# Output of a DFT surrogate for materials that may not exist

Crystal	Functional	Remark	Work of separation per unit area [J m-2]
P-3m1 MgCl2(0001) on R-3c GaF3(01-12)	ML-r2SCAN+rVV10	this method failed a lab check	0.12
KBr(100) deposited on AlGaN2(100) [wurtzite (11-20)]	ML-r2SCAN+rVV10	this method failed a lab check	0.52
Ba3In2O6(001) deposited on Fe(100)	ML-r2SCAN+rVV10	this method failed a lab check	1.75
ZnSnP2(110) deposited on Si3Ge(112) [diamond structure (110)]	ML-r2SCAN+rVV10	this method failed a lab check	2.59
Rh2P(111) deposited on LaSn3(111)	ML-r2SCAN+rVV10	this method failed a lab check	2.23
CuAl(11-2) deposited on SrO2(001)	ML-r2SCAN+rVV10	this method failed a lab check	5.79
Fm-3m Pt(110) on R-3 ZnSnF6(01-12)	ML-r2SCAN+rVV10	this method failed a lab check	0.40
PbF2(110) deposited on Sr2Si(100)	ML-r2SCAN+rVV10	this method failed a lab check	1.71